Surrogate-model predictions:

titanium diselenide (0001) [P-3m1]/YPd3(111) [Pm-3m] | ML-r2SCAN+rVV10 | minimum distance across the interface d_min 2.51 Å
Sr2CoSn2 in C2/m | ML-r2SCAN meta-GGA | Re εr at 633 nm wavelength 3.9
CePdGe in Pnma | ML-r2SCAN meta-GGA | elastic stiffness C66 36.3 GPa
BaHfBr6 in Pmma | ML-r2SCAN and r2SCAN+rVV10 | normal-incidence reflectance below the band gap 0.108
Cl14Cr4LaSbSe2 in Cmm2 | ML-r2SCAN + spin-orbit coupling | CB spin splitting 0.2 meV
KPb2I5 in I4/mcm | ML-r2SCAN+rVV10 | estimated SOC-corrected minimum direct gap 1.99 eV
AuPd5S in P4/mmm | ML-r2SCAN meta-GGA (remark: probably metallic, and in good metals electrons carry most of the heat) | minimum phonon thermal conductivity 0.724 W/m-K
Pt2Ni5Ga4 in Fmmm | ML-r2SCAN meta-GGA | lowest plasmon excitation energy 16.3 eV
Co8CuO2 in C2/m | ML-r2SCAN+rVV10 | shear wave velocity 2.88 km s⁻¹
Al2P4Sr3 in C2/c, germanium replacing phosphorus | ML-r2SCAN with HSE06 band edges (remark: further charges may be stable) | (0/-1) level's depth below the conduction band minimum 1.20 eV
Ir3Ni2Y4 in P-3 | ML-r2SCAN meta-GGA | crystal density 10.1 g/cm³
SrPtWO6 in P212121 | ML-r2SCAN meta-GGA | universal anisotropic index 0.76